A fitted model's guesses for known or invented materials:

We ran ML-r2SCAN meta-GGA on Cd2TlCaF9 (P4_2/mnm, No. 136) and found that its static dielectric constant is 7.7.